Within ML-DFT (r2SCAN), Cu6Zn6La (P-31m, trigonal) is found to have a visible transmittance T_vis at a film thickness of 10 nm of 26.9 %.